Learned estimates of DFT results for real and hypothetical materials.

According to ML-DFT-r2SCAN, monoclinic GaInZn3O6 [Cm, no. 8] has an electronic permittivity of 4.1.

At the ML-r2SCAN+rVV10 with HSE06 band edges level, a Pnma IrGe (001)/Fm-3m CdS (100) Schottky contact (remark: this method failed a lab check) shows an electron barrier of -0.3 eV.

At the ML-DFT-r2SCAN level, amorphous Zr0.65Hf0.19Sc0.16O0.787N0.756 (remark: a learned potential made the glass) shows a static dielectric constant of 28.

According to ML-r2SCAN, quasi-harmonic to first order, LiPd2Ba15 [P-6m2] has a mean linear thermal expansion at 300 K by r2SCAN of 20 10⁻⁶/K.

At the ML-r2SCAN+rVV10 level, the (130) face of orthorhombic ThTlCsS3 [Cmcm, no. 63] shows a surface energy of 0.4 J/m2.

According to ML-r2SCAN+U, monoclinic Mn2Sr7K6Ge4O21 [C2/m, no. 12] (remark: without LO-TO splitting) has a top optical phonon of 800 cm-1.

According to ML-r2SCAN+rVV10, ZrSiS/ML WSSe (Se side down) has a unrelaxed work of separation of 0.3 J/m².

According to ML-RPBE, the (21-1) face of monoclinic Re7ZnSm16B8C8 [P21/m, no. 11] has an adsorption energy of H by RPBE of -0.9 eV.

According to ML-DFT-r2SCAN, the amorphous HfSiO4–largely disordered Hf3Ir interface (remark: a learned potential made the glass) has a unrelaxed work of separation of 3.3 J/m².

At the ML-r2SCAN+rVV10 level, BaY3Te4 [P63mc] (remark: without LO-TO splitting) shows a top optical phonon of 182 cm-1.

According to ML-HSE06 + spin-orbit coupling, the ZnMgS (6.25% Zn)/InAlP (37.5% In) heterojunction on a (110) InAs substrate (remark: this method failed a lab check) has an electron barrier from the first layer into the second of -0.4 eV.

According to ML-r2SCAN with HSE06 band edges, TaRh3 on ZnO(10-10) (remark: this method failed a lab check) has an electron barrier of -0.1 eV.